ML-r2SCAN predicts that yttrium nickel phosphide (Y2Ni3P4) in P-4m2, tetragonal has a plasma frequency of 3.7 eV. ML-r2SCAN+rVV10 predicts that amorphous Ta78Al22 oxide (remark: a learned potential made the glass) has a density of 6.8 g/cm³. ML-r2SCAN gives the Mn–La antisite pair in lanthanum manganese boride (LaMn4B4) in P2/c, monoclinic (charge: 0) an energy to exchange two nearby atoms of 4.2 eV. ML-HSE06 predicts that V_O in barium gallium tantalum oxide (Ba2GaTaO6) in I4/m, tetragonal (remark: further charges may be stable) has a transition level above valence band (0/-1) of 4.7 eV. ML-r2SCAN+rVV10 on a learned potential's paths gives tin interstitial migration in SnLa2 intermetallic in I4/mcm, tetragonal (ion charge: 2, path: the easiest) a migration barrier of 0.6 eV. ML-r2SCAN gives the Ga2AsP(110)/TiGe2 interface an interface energy of 1.0 J/m². ML-r2SCAN predicts that V9GeON7 in P-6m2, hexagonal has a shear modulus of 185 GPa. ML-r2SCAN+rVV10 predicts that amorphous Ge0.35As0.15Te0.5 (remark: a learned potential made the glass) has a formation energy of 0.1 eV/atom. ML-r2SCAN gives amorphous silicon magnesium oxynitride (Mg/(Si+Mg) = 0.24, N/(N+O) = 0.18) (remark: a learned potential made the glass) a predicted gap with tail states of 3.7 eV. ML-r2SCAN+rVV10 gives hexagonal FeSn(0001) grown on tetragonal Zr9S2(001) (remark: this method failed a lab check) a work of separation of 3.7 J/m². ML-r2SCAN predicts that Sr4MgBe3Ni4H16 in P-1, triclinic has an electronic permittivity by r2SCAN of 6.5. ML-r2SCAN+rVV10 predicts that K3TaV2O9 in P4/mmm has an energy of formation of -2.7 eV per atom.